Sr2In3Sb3Pd3O17 (space group P-1) by ML-HSE06 hybrid DFT -> predicted E_gap 2.44 eV